Predictions of a model fitted to DFT (not calculations)

[an ML model of a dielectric-dependent hybrid+SOC] SrZrxSn1−xO3 (x = 0.25)/BaxSr1−xZrO3 (x = 0.5) interface, coherently strained to (001)-oriented PrScO3 (remark: this method failed a lab check): barrier height for holes going from SrZr0.25Sn0.75O3 to Ba0.5Sr0.5ZrO3 = -0.1 eV
[an ML model of a dielectric-dependent hybrid+SOC] KNb0.75Sb0.25O3/SrTiO3 on SrTiO3(001) (remark: this method failed a lab check): barrier height for holes going from KNb0.75Sb0.25O3 to SrTiO3 = -0.6 eV
[an ML model of a dielectric-dependent hybrid+SOC] NaTaO3/PbTi0.25Ge0.75O3 on BiAl0.75Sc0.25O3(001) (remark: this method failed a lab check): barrier height for holes going from NaTaO3 to PbTi0.25Ge0.75O3 = -1.4 eV
[an ML model of a dielectric-dependent hybrid+SOC] NaSbO3/Ca0.5Pb0.5Hf0.25Ge0.75O3 interface, coherently strained to (001)-oriented SrTiO3 (remark: this method failed a lab check): barrier height for holes going from NaSbO3 to Ca0.5Pb0.5Hf0.25Ge0.75O3 = -1.9 eV
[an ML model of a dielectric-dependent hybrid+SOC] β-Al1.25In0.5Ga0.25O3/β-Al1.25In0.25Ga0.5O3 interface, coherently strained to (−201)-oriented β-Ga2O3 (remark: this method failed a lab check): barrier height for holes going from β-Al1.25In0.5Ga0.25O3 to β-Al1.25In0.25Ga0.5O3 = 0.2 eV
[an ML model of a dielectric-dependent hybrid+SOC] β-Al1.25In0.5Ga0.25O3/β-(AlxGa1−x)2O3 (x = 0.25) interface, coherently strained to (−201)-oriented β-Al0.75In0.5Ga0.75O3 (remark: this method failed a lab check): barrier height for holes going from β-Al1.25In0.5Ga0.25O3 to β-Al0.5Ga1.5O3 = 0.0 eV
[an ML model of a dielectric-dependent hybrid+SOC] BiScO3/SrSnO3 interface, coherently strained to (001)-oriented Ba0.5Ca0.5TiO3 (remark: this method failed a lab check): barrier height for holes going from BiScO3 to SrSnO3 = 1.7 eV
[an ML model of a dielectric-dependent hybrid+SOC] CaHfO3/BaxCa1−xTiO3 (x = 0.5) interface, coherently strained to (001)-oriented LaAlO3 (remark: this method failed a lab check): barrier height for holes going from CaHfO3 to Ba0.5Ca0.5TiO3 = -0.5 eV